# Estimates from a network trained on simulations for known or invented materials (not simulated directly)

CsPuSnCl6 in C2 by ML-r2SCAN+rVV10 => effective mass of electrons 35 m_0